Q: What does ML-r2SCAN give for TlGa7O12 in P-1?
A: The static dielectric constant is 12.7.